A fitted model's guesses (not calculations)

Ni(001) on Ta-ended TaB2(0001) (aluminium diboride structure) was studied in ML-r²SCAN+rVV10 (remark: this method failed a lab check), where its work of separation equals 5.77 J/m².
Within ML-r²SCAN, non-crystalline Si<sub>0.56</sub>Al<sub>0.34</sub>Sr<sub>0.1</sub>O<sub>x</sub> (remark: a learned potential made the glass) is found to have an estimated gap with tail states of 4.52 eV.
Within ML-r²SCAN, AlB12C6N10 (Pmm2) is found to have a formation energy of -0.98 eV/atom.
MgSiNP(010) (Cc, no. 9) was studied in ML-r²SCAN+rVV10, where its ionization energy equals 5.37 eV.